# Approximate values from a learned model for possibly hypothetical materials (not first-principles results)

| Compound | Symmetry | System | Method | Remark | (+/0) charge transition level above the VBM [eV] |
|---|---|---|---|---|---|
| ZnSiAsP | I2<sub>1</sub>2<sub>1</sub>2<sub>1</sub>, #24 | Yb at the Zn position (Yb<sub>Zn</sub>) | ML-r2SCAN with HSE06 band edges | further charges may be stable | 0.74 |
| SrS | Fm-3m | F on S's site | ML-HSE06 hybrid DFT | further charges may be stable | 3.43 |
| LiSr2TcN4 | P21/m | interstitial Tc | ML-HSE06 hybrid DFT | further charges may be stable | 1.98 |
| elemental selenium (Se) | P3<sub>1</sub>21, #152 | H interstitial (H<sub>i</sub>) | ML-DD-RSH-CAM | further charges may be stable | 0.80 |
| dizinc stannate (Zn<sub>2</sub>SnO<sub>4</sub>) | Imma, #74 | H interstitial (H<sub>i</sub>) | ML-r2SCAN with HSE06 band edges | further charges may be stable | 2.80 |
| magnesium sulphate (MgSO<sub>4</sub>) | I4<sub>1</sub>/a, #88 | Mg-site vacancy (V<sub>Mg</sub>) | ML-HSE06 hybrid DFT | further charges may be stable | 0.59 |
| Mg2SnSiP4 | I-4 | As on Si's site | ML-r2SCAN with HSE06 band edges | further charges may be stable | 1.65 |
| SiS2 | P21/c | I on S's site | ML-HSE06 hybrid DFT | further charges may be stable | 2.59 |
| Ca2Sb2O7 | Imma | Co on Sb's site | ML-r2SCAN with HSE06 band edges | further charges may be stable | 0.71 |
| iridium sesquioxide (Ir<sub>2</sub>O<sub>3</sub>) | Pbcn, #60 | O self-interstitial (O<sub>i</sub>) | ML-r2SCAN with HSE06 band edges | further charges may be stable | 0.53 |
| RbZn<sub>2</sub>(BO<sub>3</sub>)Br<sub>2</sub> | R32, #155 | Br-site vacancy (V<sub>Br</sub>) | ML-r2SCAN with HSE06 band edges | further charges may be stable | 3.76 |
| BeSe<sub>2</sub>O<sub>5</sub> | P-1, #2 | Se self-interstitial (Se<sub>i</sub>) | ML-HSE06 hybrid DFT | further charges may be stable | 2.06 |